# Learned estimates of DFT results for known or invented materials

| Compound | Method | Remark | n-type Schottky barrier height [eV] |
|---|---|---|---|
| ML bismuth oxybromide supported on rhodium(111) | ML-r²SCAN+rVV10 with HSE06 band edges | this method failed a lab check | -0.33 |
| ML phosphorene supported on tantalum disulfide | ML-r²SCAN+rVV10 with HSE06 band edges | this method failed a lab check | 1.36 |